A fitted model's guesses for materials that may not exist.

[ML-r2SCANh] MgV2O6 (P21): ΔE_f = -2.62 eV per atom
[ML-HSE06] Cs2Na2Tc2O3(AsO4)2 (P63/m): ΔE_f = -1.61 eV per atom
[ML-r2SCAN] In5Ga8Ni5 (Fdd2): ΔE_f = -0.18 eV per atom
[ML-r2SCAN+rVV10] Hf8Cu8Sn7PbO40 (Cmc21): ΔE_f = -2.28 eV per atom
[ML-r2SCAN+U] Cu11Po3O2F28 (I4/mmm): ΔE_f = -1.81 eV per atom
[ML-r2SCAN] BaSrMgSi2O7 (P21): ΔE_f = -3.23 eV per atom
[ML-r2SCAN] LaGaAgGe2 (P4/nmm): ΔE_f = -0.49 eV per atom
[ML-r2SCAN] Ra2AgIO6 (Fm-3m): ΔE_f = -1.59 eV per atom